| Formula | Space group | Functional | Remark | Result |
|---|---|---|---|---|
| Cs₆Rb₄Tl₅Ir₅F₃₀ | P2₁/m | ML-r2SCAN+rVV10 | - | m_e* 5.6 m0 |
| NiNb₂ bilayer | - | ML-r2SCAN+rVV10 | this method failed a lab check | work of separation 0.387 J m⁻² |
| AlN(0001) covered by Ta | - | ML-r2SCAN with HSE06 band edges | this method failed a lab check | Φ_Bn 2.75 eV |
| CeRuGe | P4/nmm | ML-r2SCAN | - | electron-phonon resistivity at 300 K 78 μΩ-cm |